Estimates, from a fitted model

Columns: ML-estimated indentation hardness [GPa]; ML-estimated thermal conductivity κ [W/(cm K)]; ML-estimated bulk modulus K [GPa]; ML-estimated characteristic Debye temperature [K]; ML-estimated atomic volume [Å^3]
GeAu₅: 1.9 0.306 131 140 17.0
NaIrO2: 6.9 0.108 135 390 11.1
Mo₀.₆₅Ta₀.₃₅C: 19 0.318 343 640 10.6
Mn₅GePt₂: 5.4 0.080 113 290 14.5
Y0.9Ca0.1CrO3: 14 0.0389 204 610 10.9
CuRh₂ (Fd3̄m): 1.9 0.58 210 400 13.3
Rb₀.₉₈Cs₀.₀₂Pb₂Cl₅: 0.35 0.00459 18.3 150 29
Ho3NbSe7: 3.3 0.0074 67 230 23
neodymium dodecaboride (NdB₁₂): 34 0.73 214 1000 8.3
Cd₂O: 2.1 0.135 71 200 17.2
Mo₂B₂Si: 20 0.267 260 680 10.9
ZrV₄Ag₅: 2.5 0.194 127 290 16.3
TmS₁.₂Tl₁.₈: 1.1 0.140 53 150 25
GdO5PSn: 5.0 0.0174 81 360 13.7
Li₂CdSi: 3.0 0.0245 44.8 350 16.8
ScRh₃B₀.₄₉C₀.₅₁: 8 0.198 220 400 13.2
CsScPtS3 (P212121): 2.4 0.0138 33.7 200 25
Hf₄ZrSi₅: 13 0.245 152 430 17.1
TlBi3O5: 2.5 0.0122 36.1 180 18.2
NiTe₄Cu: 2.2 0.119 51 210 24
Sc₀.₁Cr₀.₉AgS₂: 1.9 0.0057 71 230 18.2
bromine pentoxide (Br₂O₅): 1.6 0.0219 17.1 220 15.9
Co₂Au: 2.2 0.52 171 290 13.1
SB₃: 18 0.425 135 940 10.6
CeNbTaTiVC₅: 22 0.122 223 550 11.8
ZnSmCuS₃: 2.9 0.0108 65 300 19.8
CrVNi: 5.1 0.139 190 450 12.3
LaOsSi3: 5.7 0.218 126 380 18.1
Co₂Sn₄O: 5.0 0.113 115 280 17.9
Mn₂.₆₆Rh₄.₈₅Ir₀.₁₅B₂: 6.2 0.133 216 360 12.2
praseodymium titanate (Pr₂Ti₂O₇): 10 0.0176 169 500 12.4
HfNbGdTiVC₅: 19 0.129 210 550 12.0